scandium nickel silicide (Sc2Ni3Si) in P63/mmc, neutral Ni vacancy (VNi), nickel chemical potential at its upper limit / ML-r²SCAN / change of net moment: 0.00 μB
radium gadolinium oxide (RaGd2O4) in Pnma, neutral Gd vacancy (VGd), gadolinium chemical potential at its upper limit / ML-r²SCAN / change of net moment: 4.85 μB
barium calcium antimonide (Ba2CaSb4) in Fdd2, neutral Ba vacancy (VBa), barium chemical potential at its upper limit / ML-r²SCAN+rVV10 / change of net moment: 0.00 μB
Y6Ge3Se14 in P3, neutral Ge vacancy (VGe), germanium chemical potential at its upper limit / ML-r²SCAN / change of net moment: 0.00 μB
lutetium molybdenum oxide (Lu2Mo3O12) in P-421m, neutral Mo vacancy (VMo), molybdenum chemical potential at its upper limit / ML-r²SCAN / change of net moment: 0.45 μB
Ag2BeGeS4 in I-42m, neutral Be vacancy (VBe), beryllium chemical potential at its upper limit / ML-r²SCAN / change of net moment: 0.00 μB
TaIr in Pmma, neutral Ir vacancy, Ir-rich / ML-r²SCAN / change of net moment: 0.00 μB
gallium zirconium nitride (Ga2ZrN3) in P-3m1, neutral N vacancy (VN), nitrogen chemical potential at its upper limit / ML-r²SCAN / change of net moment: -0.01 μB
calcium lead oxide (Ca2PbO4) in I4/mmm, neutral Pb vacancy (VPb), lead chemical potential at its upper limit / ML-r²SCAN / change of net moment: 0.04 μB
BaSrHf2O6 in I4mm, neutral Hf vacancy, Hf-rich / ML-r²SCAN / change of net moment: 0.55 μB
Ti3N in P312, neutral Ti vacancy, Ti-rich / ML-r²SCAN / change of net moment: 0.02 μB
Y3MgB in Pm-3m, neutral Mg vacancy, Mg-rich / ML-r²SCAN / change of net moment: -0.01 μB
LaTe5 in P6/mmm, neutral Te vacancy, Te-rich / ML-r²SCAN / change of net moment: 0.00 μB
YCo2Sb2 in P4/nmm, neutral Co vacancy, Co-rich / ML-r²SCAN / change of net moment: 0.58 μB
Ti-Hf compound Ti2Hf in P42/mnm, neutral Hf vacancy (VHf), hafnium chemical potential at its upper limit / ML-r²SCAN / change of net moment: 0.09 μB
BaTi4O9 in P321, neutral Ti vacancy, Ti-rich / ML-r²SCAN / change of net moment: 0.81 μB
lanthanum copper vanadium oxide (LaCuVO5) in P-1, neutral O vacancy (Vac(O)), oxygen chemical potential at its upper limit / ML-r²SCAN+U / change of net moment: 1.52 μB
GeTe2 in Fdd2, neutral Ge vacancy (VGe), germanium chemical potential at its upper limit / ML-r²SCAN+rVV10 / change of net moment: 0.01 μB
Mn-Ga-Al compound Mn4GaAl5 in C2/m, neutral Mn vacancy (VMn), manganese chemical potential at its upper limit / ML-r²SCAN / change of net moment: 3.88 μB
LaAlV2S8 in P1, neutral V vacancy, V-rich / ML-r²SCAN / change of net moment: 1.05 μB
yttrium palladium antimonide (YPdSb2) in P4/nmm, neutral Sb vacancy (VSb), antimony chemical potential at its upper limit / ML-r²SCAN / change of net moment: 0.00 μB
Hf-Cd-Ag-Pt compound Hf7CdAgPt23 in P3m1, neutral Pt vacancy (VPt), platinum chemical potential at its upper limit / ML-r²SCAN / change of net moment: 0.00 μB
Rb2Sb4S7 in P-1, neutral Sb vacancy (VSb), antimony chemical potential at its upper limit / ML-r²SCAN+rVV10 / change of net moment: 1.02 μB
copper aluminum fluoride (CuAlF5) in Cmcm, neutral Al vacancy (VAl), aluminum chemical potential at its upper limit / ML-r²SCAN+U / change of net moment: 1.09 μB
copper magnesium oxide (Cu14MgO16) in P-1, neutral O vacancy (VO), oxygen chemical potential at its upper limit / ML-r²SCAN+U / change of net moment: 0.00 μB
Ni7PdIn8 in P-1, neutral Ni vacancy, Ni-rich / ML-r²SCAN / change of net moment: 0.00 μB
In2SnHg6Pd2S12 in P21, neutral Pd vacancy (VPd), palladium chemical potential at its upper limit / ML-r²SCAN / change of net moment: 0.01 μB
zirconium sulfide (Zr3S) in I-4, neutral Zr vacancy (VZr), zirconium chemical potential at its upper limit / ML-r²SCAN / change of net moment: 0.00 μB
AlVP in P-62m, neutral V vacancy, V-rich / ML-r²SCAN / change of net moment: 0.55 μB
TaTiMn4 in P-3m1, neutral Ta vacancy, Ta-rich / ML-r²SCAN / change of net moment: 0.93 μB
Na-Mg-Cd compound NaMgCd6 in Fmm2, neutral Cd vacancy (VCd), cadmium chemical potential at its upper limit / ML-r²SCAN / change of net moment: 0.01 μB
NaSiTaO5 in Amm2, neutral O vacancy (VO), oxygen chemical potential at its upper limit / ML-r²SCAN / change of net moment: 0.01 μB